At the ML-r²SCAN level, Mo₂₁SnGa₈V in #5 shows a width of the widest forbidden frequency range between phonon bands of 0 cm-1.